| Compound | Symmetry | Method | Largest gap in the vibrational density of states (VDOS) [cm^-1] |
|---|---|---|---|
| PtO | P4/nmm | ML-r2SCAN+rVV10 | 132 |
| Ac2 In1 O6 Y1 | P21/c, #14 | ML-r2SCAN | 39 |
| F6 O1 Sn1 Sr2 | Cc, #9 | ML-r2SCAN | 133 |
| Ca10 F2 O24 P3 V3 | P-6, #174 | ML-r2SCAN | 273 |